Estimates, from a fitted model

Columns: ML-estimated α_L [10⁻⁶/K]; ML-estimated thermal conductivity κ [W/mK]; ML-estimated enthalpy of formation from the elements [eV/at.]; ML-estimated hardness [gigapascals]; ML-estimated point of fusion [K]
LaIr13 is 5.8 34.4 -0.10 4.75 2528
Ba3O4 is 16.0 1.31 -2.6 3.70 1590
RbCl0.96Br0.04 is 38.5 2.28 -2.2 0.105 958
Sr(HO)2 is 14.1 8.1 -2.0 2.54 1016
Cmmm GeTeS4 is 15.2 1.68 -0.19 1.52 703
Be2PtO4 is 6.1 17.2 -2.0 15.4 1829
N4PdW2Zr4 is 6.6 17.6 -1.3 13.5 2316
P63mc PbC is 6.7 34.8 0.9 5.1 1059